Neural-network predictions for materials that may not exist (not calculations):

* C18H15ClN2O2S (P-1): ML-r²SCAN+rVV10 effective mass of electrons 7.9 mₑ
* Ac3O7Sb (P-1), carriers: electrons: ML-HSE06 without spin-orbit coupling, over all directions effective mass of electrons 0.51 mₑ
* Na2LiAgH4 (Cmcm): ML-DFT (r2SCAN) effective mass of electrons 0.51 mₑ
* KLi3WO5 (C2/m): ML-DFT (r2SCAN) effective mass of electrons 6.4 mₑ
* C6H10HgO2 (P21/c): ML-r²SCAN+rVV10 effective mass of electrons 1.69 mₑ
* CrHfO6Sb (P21/c): ML-r²SCAN+U effective mass of electrons 1.28 mₑ
* Tl3TiF7 (R3m): ML-DFT (r2SCAN) effective mass of electrons 8.6 mₑ
* ZnBeTe2 (R3m): ML-r²SCAN+rVV10 effective mass of electrons 0.39 mₑ
* V2AsPO10 (P-1): ML-DFT (r2SCAN) effective mass of electrons 5.5 mₑ
* BaGdCuFeO5 (P4mm): ML-r²SCAN+U effective mass of electrons 0.91 mₑ
* (NH4)2Cd3(SO4)3(OH)2·2H2O (Cmc21): ML-r²SCAN+rVV10 effective mass of electrons 0.53 mₑ
* O6PuU2 (Immm): ML-r²SCAN+U effective mass of electrons 5.3 mₑ
* AsFK4 (Cmcm): ML-r²SCAN+rVV10 effective mass of electrons 0.244 mₑ
* C16H6O10Ti2 (I4122): ML-r²SCAN+rVV10 effective mass of electrons 6.3 mₑ
* C30H30CoN4O10 (P-1): ML-r²SCAN+rVV10 effective mass of electrons 8.0 mₑ
* CrCs3F6 (R-3): ML-DFT (r2SCAN) effective mass of electrons 9.9 mₑ